# Values estimated by a neural network for known or invented materials

We ran ML-DFT-r2SCAN on the (001) surface of yttrium cobalt boride (YCo4B4) (I41/acd) and found that its specific surface energy is 2.4 J/m².
We ran ML-DFT-r2SCAN on Ca6ScGa3Sn9Rh19 (C2/m) and found that its enthalpy of formation is -0.7 eV atom⁻¹.